Learned estimates of DFT results for known or invented materials (not simulated directly):

formula, symmetry, theory, predicted band gap with SOC [eV]
OsNaCs2O6, "P1, #1", ML-HSE06, 1.6
YAu6Ge6, P6/mmm, ML-r²SCAN, 0.0
Ca3Zn2Si3Ir5Pd10, "I4mm, #107", ML-r²SCAN, 0.0
MoWV6, "Cmmm, #65", ML-r²SCAN, 0.0
Se9H3F5O2, P-1, ML-HSE06, 2.7
KCuTlF6, "C2, #5", ML-HSE06, 3.9
SnHfSc2O6, "R3, #146", ML-HSE06, 3.7
IrMoFe6, "P4/mmm, #123", ML-r²SCAN, 0.0
HfRhAg3O5, "Cmc21, #36", ML-r2SCANh, 1.7
GaBiH6, "R-3, #148", ML-HSE06, 3.3
AuAg7Mg4Y4, "R-3m, #166", ML-r²SCAN, 0.0
NbKF6, "R-3, #148", ML-HSE06, 7.7